amorphous Ta$_{0.33}$Hf$_{0.33}$Si$_{0.19}$Ti$_{0.15}$O$_{2.165}$ was studied in ML-r2SCAN+rVV10 (remark: a learned potential made the glass), where its Young's modulus E equals 100 GPa.

Within ML-DFT-r2SCAN, the neutral silver vacancy in Ga$_3$AgY$_4$ in P2$_1$/m (Ag-rich) is found to have a ΔE$_f$ of 1.2 eV.

NbPtAg3 in Cmcm was studied in ML-DFT-r2SCAN, where its intraband plasma frequency equals 3.7 eV.

The neutral oxygen vacancy in BaSbO$_2$Br in Cmcm (O-rich) was studied in ML-DFT-r2SCAN, where its ΔE$_f$ equals 4.1 eV.

the platinum(001)/titanium dioxide (101) (rutile structure) interface was studied in ML-r2SCAN+rVV10 with HSE06 band edges, where its n-type Schottky barrier height equals 1.0 eV.

Within ML-r2SCAN+rVV10, the C$_{15}$H$_{13}$NO$_7$S (1$\bar{1}$1) surface in P$\bar{1}$ is found to have a surface energy σ of 0.1 J/m^2.

Nb$_3$GeRu$_9$O$_{26}$ in P$\bar{3}$1m was studied in ML-DFT-r2SCAN, where its predicted band gap E$_g$ equals 0.0 eV.

Within ML-DFT-r2SCAN, a dilute Al solute in Ti in P6/mmm is found to have a solution energy E$_{sol}$ (elemental solute reference) of -0.9 eV.

GdIBr2 in C2/m was studied in ML-DFT-r2SCAN, where its electron effective mass equals 12 m0.

Within ML-r2SCAN+rVV10, the gold(100)/1L-ZrS$_3$ contact is found to have a W$_{ad}$ (unrelaxed) of 0.6 J/m^2.

Within ML-DFT-HSE06, sulfur at the nitrogen position in MgCN$_2$ in R$\bar{3}$m (remark: further charges may be stable) is found to have a charge-state transition level (0/−) referenced to the VBM of 3.1 eV.

Within ML-r2SCAN with HSE06 band edges, the HfNi$_2$Si$_2$/gallium arsenide (001) interface (remark: this method failed a lab check) is found to have an n-type Schottky barrier height of 0.7 eV.

Within ML-r2SCAN+rVV10, the neutral iodine vacancy in SnAg$_4$I$_6$ in Pbam (I-rich) is found to have a ΔE$_f$ of 2.1 eV.

Al$_3$Np$_2$CeBa$_3$O$_{13}$ in P1 was studied in ML-DFT-r2SCAN, where its m$_h$ equals 37 m0.

Within ML-r2SCAN+rVV10 with HSE06 band edges, Ta$_2$Se$_3$(10$\bar{1}$) [P2$_1$/m] deposited on gallium nitride (110) [F$\bar{4}$3m] (remark: this method failed a lab check) is found to have an n-type Schottky barrier height of 1.2 eV.

Li9In4Bi3Te15 in P-1 was studied in ML-r2SCAN+rVV10, where its electron effective mass equals 0.5 m0.

Within ML-r2SCAN+rVV10, amorphous Al$_{0.62}$Nb$_{0.38}$O$_{1.88}$ (remark: a learned potential made the glass) is found to have a formation energy per atom of -3.0 eV per atom.

Within ML-DFT-r2SCAN, TaGe4N7 in F-43m is found to have a bulk modulus B of 206 GPa.

Within ML-r2SCAN+U, with HSE06's ε∞, Mo$_2$CeO$_6$ in P2$_1$ is found to have a static relative permittivity of 25.

Within ML-r2SCAN with HSE06 band edges, the AuZn/cadmium telluride (001) interface (remark: this method failed a lab check) is found to have an n-type Schottky barrier height of 0.4 eV.

Within ML-DFT-r2SCAN, amorphous Zr43N52Cu5 (remark: a learned potential made the glass) is found to have a ρ of 6.0 g cm⁻³.

The (110) surface of FeSi in Pm-3m was studied in ML-DFT-r2SCAN, where its H adsorption energy (r2SCAN) equals -0.3 eV.

Ta2Pt9Al in P4/mmm was studied in ML-DFT-r2SCAN, where its intraband plasma frequency equals 2.4 eV.

Within ML-DFT-HSE06, W$_2$LiNaCs$_2$O$_8$ in C2/m is found to have an electronic contribution to the dielectric constant of 2.6.